Predictions of a model fitted to DFT for materials that may not exist (not calculations).

amorphous Al66Fe34 oxide by ML-r2SCAN (remark: a learned potential made the glass) → static dielectric constant ε_0 10.6
Al2O3 covered by Nb3Ru by ML-r2SCAN (remark: a learned potential made the glass) → unrelaxed W_sep 2.71 J/m2
Y4V2O11 (space group R32) by ML-r2SCAN+D4 → formation energy per atom -3.43 eV atom⁻¹
Fm-3m Cs2TeBr6(100) deposited on P2_1/c Mg3P2O8(011), coincidence cell 2 by ML-r2SCAN+rVV10 with HSE06 band edges → hole barrier from Cs2TeBr6 into Mg3P2O8 2.57 eV